Crystal  Functional  Remark  Result
interface of Al₀.₅Ga₀.₅As₀.₉₃₇₅P₀.₀₆₂₅ with AlAsSb (43.75% Sb) on a (001) In₀.₂₅Ga₀.₇₅As substrate  ML-HSE06+SOC  this method failed a lab check  VBO (Al₀.₅Ga₀.₅As₀.₉₃₇₅P₀.₀₆₂₅ relative to AlAs₀.₅₆₂₅Sb₀.₄₃₇₅) -0.3 eV
a-In₂₈Se₄₃Si₁₅Ta₁₄  ML-r²SCAN with HSE06's shift  a learned potential made the glass; this method failed a lab check  estimated E_Tauc 1.2 eV